Learned estimates of DFT results for known or invented materials (not calculations)

We ran ML-r²SCAN+rVV10 on Ta3AlC2 (0001) on a SrCaSi (100) substrate (remark: this method failed a lab check) and found that its work of separation is 1.66 J/m².

We ran ML-r²SCAN+rVV10 on Cmcm ScSi(010) on F-43m TiPtGe(100) (remark: this method failed a lab check) and found that its work of separation is 2.39 J/m².

We ran ML-r²SCAN+rVV10 on Na (100) on a RuAl (100) substrate (remark: this method failed a lab check) and found that its work of separation is 1.79 J/m².

When Yb3Si5 (10-10) on a Cu (110) substrate is calculated with ML-r²SCAN+rVV10 (remark: this method failed a lab check), the work of separation is 2.82 J/m².

When KAlF4 (001) on a LaBO3 (101) substrate is calculated with ML-r²SCAN+rVV10 (remark: this method failed a lab check), the work of separation is 0.70 J/m².

We ran ML-r²SCAN+rVV10 on P-6m2 GaSe(0001) on R3m GeTe(11-20) (remark: this method failed a lab check) and found that its work of separation is 0.24 J/m².

When F-43m InP(110) on I-42d AgGaS2(110) is calculated with ML-r²SCAN+rVV10 (remark: this method failed a lab check), the work of separation is 0.95 J/m².

We ran ML-r²SCAN+rVV10 on TiSb2 (112) on a CaCrO4 (100) substrate (remark: this method failed a lab check) and found that its work of separation is 1.11 J/m².